Estimates only: a machine-learned model predicted what each named method would give, and no value below is a calculation or measurement. Some random noise has been added.

In the ML-estimated HSE06 description of an extra Zr atom between lattice sites bound to a vacant site bordered by one Sb in substitutional positions in silicon, the incremental binding energy (separate cluster and interstitial minus the combined complex, all neutral) is 3.23 eV.
The bulk-to-interface transfer energy (dopant energy at the best interface site minus that in the semiconductor) that ML-estimated r2SCAN assigns to the N-on-Si substitution where Ca meets Si(001) (remark: an idealized interface) is -3.1 eV.
With ML-estimated HSE06, the binding energy of the added interstitial for the defect in silicon made by adding interstitial Cr to a vacant site bordered by one Mg in substitutional positions (remark: all defects neutral) is 2.5 eV.
Going by ML-estimated r2SCAN, the relaxed film-substrate work of separation for Mo(110) in contact with LaOCl(001) (matlockite structure) across an interface containing 1/2 ML of Ti (remark: not checked against measurements) should be 0.8 J/m2.
For a system consisting of the Cl_i defect at the buried interface of ScSi (CrB type)-covered SiGe(001) (remark: an idealized interface), the ML-estimated r2SCAN segregation energy per atom (most stable interface position minus a position inside the semiconductor) is about -3.0 eV.
Evaluating the relaxed separation energy per unit area for MgGa2O4(001) (spinel structure) covered first with O impurities at 4.3e14 cm⁻² and then with Pt(111) (remark: not checked against measurements) with ML-estimated r2SCAN gives 0.15 J/m2.
According to ML-estimated r2SCAN, the relaxed work of separation (cost per unit area of detaching the film, with the impurity on the more favourable face) for Rh(111) bonded to rock salt-type LiF(001) with an amount of O equivalent to 0.50 ML in between (remark: not checked against measurements) equals about 0.1 J/m².
For reference, the ML-estimated r2SCAN segregation energy (energy change on moving the dopant from inside the semiconductor to its most stable interface site) for one Mg atom in place of a host Si atom at the buried interface of HfW2-covered Si(110) (remark: an idealized interface) is -3.2 eV.
In this work, the segregation energy (minimum dopant energy over interface sites minus its energy within the semiconductor) for Sc on Si(001) with the Te-on-Si substitution at the interface (remark: an idealized interface) at the ML-estimated r2SCAN level is -2.89 eV.
The ML-estimated HSE06 number for the defect-defect binding energy of the nearest-neighbour configuration of the H_Ge substitutional defect and Ru at an interstitial site in SiGe (F-43m) (remark: all defects neutral) is about 3.5 eV.
As for a vacancy with one Ga on neighbouring lattice sites in silicon after capturing the Nb interstitial, the trapping energy (energy released when the neutral cluster binds one more neutral interstitial) with ML-estimated HSE06 comes out at 2.8 eV.
For α-Al2O3 containing one W atom in an interstitial position and a single vanadium atom replacing Al as nearest neighbours, we find the ML-estimated HSE06 binding energy (separated minus paired, all defects neutral) to be 3.7 eV.
